Estimated by a model fitted to DFT

tetragonal PaAs2(001)/tetragonal NbPd3(001) interface
functional: ML-predicted r²SCAN+rVV10
work of separation: 3.4 J/m²

hexagonal NbB2(10-11)/cubic MgPd(110) interface
functional: ML-predicted r²SCAN+rVV10
work of separation: 2.8 J/m²

tetragonal V3B2(100)/β-K2SO4(001) interface
functional: ML-predicted r²SCAN+rVV10
remark: this method failed a lab check: work of separation
work of separation: 0.9 J/m²

SrVO3(110) (cubic perovskite type) covered by Cr(110)
functional: ML-predicted r²SCAN+rVV10
remark: this method has passed no lab check, and failed one on pairs that react
work of separation: 2.4 J/m²

Nb(110) on Y2Si2O7(111) (thortveitite structure)
functional: ML-predicted r²SCAN+rVV10
remark: this method failed a lab check: a work of adhesion's change between two substrates
work of separation: 1.5 J/m²

GaN(10−10) (wurtzite type) covered by Be(0001)
functional: ML-predicted r²SCAN+rVV10
remark: this method failed its lab check
work of separation: 1.9 J/m²

tetragonal Ba2SnO4(001)/tetragonal ZnGa2Te4(100) interface
functional: ML-predicted r²SCAN+rVV10
work of separation: 0.3 J/m²

NiSi2(110) (fluorite type) covered by Sr(111)
functional: ML-predicted r²SCAN+rVV10
remark: this method has passed no lab check, and failed one on pairs that react
work of separation: 2.1 J/m²

P4/nmm AgLaOS(001) on F-43m NdPdBi(110)
functional: ML-predicted r²SCAN+rVV10
work of separation: 1.6 J/m²

fcc Au(110)/hexagonal K3Bi(10-10) interface
functional: ML-predicted r²SCAN+rVV10
remark: this method failed a lab check: work of separation
work of separation: 1.2 J/m²

P4/mmm NbIr(110) on I4/mmm La2BiO2(103)
functional: ML-predicted r²SCAN+rVV10
work of separation: 2.3 J/m²

cubic Yb(111)/TaN(10-10) (P-6m2) interface
functional: ML-predicted r²SCAN+rVV10
work of separation: 2.4 J/m²

trigonal SiO2(01-11)/cubic Mg2Sn(111) interface
functional: ML-predicted r²SCAN+rVV10
work of separation: 1.3 J/m²

tetragonal Ta2B(001)/orthorhombic Cr3C2(100) interface
functional: ML-predicted r²SCAN+rVV10
work of separation: 5.3 J/m²

P6/mmm ThNi2(0001) on Fm-3m ZrO2(110)
functional: ML-predicted r²SCAN+rVV10
remark: this method failed a lab check: work of separation
work of separation: 2 J/m²

hexagonal Ru(10-11)/B2 PrMg(111) interface
functional: ML-predicted r²SCAN+rVV10
work of separation: 3.7 J/m²

P63/mmc Ti(10-10) on Fm-3m PbTe(100)
functional: ML-predicted r²SCAN+rVV10
remark: this method failed a lab check: work of separation
work of separation: 2.2 J/m²

trigonal TiS2(0001)/cubic LaP(100) interface
functional: ML-predicted r²SCAN+rVV10
work of separation: 0.9 J/m²

SnO2(100) (rutile type) covered by Bi(0001)
functional: ML-predicted r²SCAN+rVV10
remark: this method failed a lab check: a work of adhesion's change between two substrates
work of separation: 0.5 J/m²

orthorhombic YSi(111)/cubic SrTiO3(100) interface
functional: ML-predicted r²SCAN+rVV10
remark: this method failed a lab check: work of separation
work of separation: 1.4 J/m²

hexagonal LaSeF(0001)/cubic BaF2(111) interface
functional: ML-predicted r²SCAN+rVV10
work of separation: 0.9 J/m²

stannite Cu2CdSnTe4(001)/rhombohedral LaCuO2(01-12) interface
functional: ML-predicted r²SCAN+rVV10
work of separation: 0.6 J/m²

hexagonal Pt2B(0001)/orthorhombic Ag2O3(010) interface
functional: ML-predicted r²SCAN+rVV10
remark: this method failed a lab check: work of separation
work of separation: 3 J/m²

P63/mmc TiSe(10-10) on P42/mmc PtS(101)
functional: ML-predicted r²SCAN+rVV10
remark: this method failed a lab check: work of separation
work of separation: 1.7 J/m²